Compound & Theory & Interface energy [J/m²] \\
\hline
LaPt5/InGaAs2(001) & ML-r2SCAN & 0.36 \\
HfW2/Ge(001) & ML-r2SCAN & 0.54 \\
LaIr5/SiGe(110) & ML-r2SCAN & -1.29 \\
PdSn/4H-SiC(000-1) & ML-r2SCAN & 1.67 \\
HfC/AlGaSb2(110) & ML-r2SCAN & 1.06 \\
VIr3 on β-Ga2O3(100) & ML-r2SCAN & 2.45 \\
BaSi/CdS(0001) & ML-r2SCAN & -2.07 \\
PdSn3 on AlSb(110) & ML-r2SCAN & 0.47 \\